Rough figures, taken from calculations and perturbed at random.

Approximate HSE06 puts the Eb (energy cost of separating the pair) for B_Ge^{-} + B_Ge^{-} -> (B_Ge–B_Ge)^{2-} for a B–B defect pair (BGe–BGe) in zinc-blende Si0.5Ge0.5 (ordered mixed crystal) at -0.48 eV.
The approximate r²SCAN Eb (energy cost of separating the pair) for C_O^{2-} + C_O^{2-} -> (C_O–C_O)^{4-} for a C–C defect pair (CO–CO) in baddeleyite-type HfO2 (remark: a level of C_O–C_O may be missing) is about -0.8 eV.
Estimated Eb (energy cost of separating the pair) for Li_Ga^{0} + Li_Ga^{0} -> (Li_Ga–Li_Ga)^{0} for a Li–Li defect pair (LiGa–LiGa) in β-Ga2O3 (C2/m) (approximate r²SCAN): 1.17 eV.
In approximate r²SCAN, the Eb (energy cost of separating the pair) for B_Ge^{-} + P_Ge^{+} -> (B_Ge–P_Ge)^{0} associated with B on Ge's site next to P on Ge's site in zinc-blende SiGe (F-43m, an ordered alloy) is about 0.09 eV.
